Estimated by a model fitted to DFT

| formula | functional | remark | work of separation per unit area [J m⁻²] |
|---|---|---|---|
| P-3m1 TiSe2(0001) on P42/mnm MgH2(101) | surrogate r2SCAN+rVV10 | this method failed a lab check: work of separation | 0.28 |
| LaRu$_2$(100) (Fd$\bar{3}$m) deposited on ZrSe$_3$(001) (P2$_1$/m) | surrogate r2SCAN+rVV10 | this method failed a lab check: work of separation | 1.79 |
| Fm-3m CaS(100) on Fd-3m MgAl2O4(100) | surrogate r2SCAN+rVV10 | - | 1.5 |
| BaS$_3$(101) (P$\bar{4}$2$_1$m) deposited on CaAgP(10$\bar{1}$0) (P$\bar{6}$2m) | surrogate r2SCAN+rVV10 | - | 1.3 |